Lu$_{3}$Sc$_{5}$O$_{12}$ (space group Ia-3d) | ML-DFT-r2SCAN | orientation-averaged linear expansion coefficient α(300 K): 9 10⁻⁶/K
MgSc2S4 (space group Fd-3m), Cl on S's site | ML-r²SCAN with HSE06 band edges (remark: further charges may be stable) | (1+/0) donor level above the valence band: 2.6 eV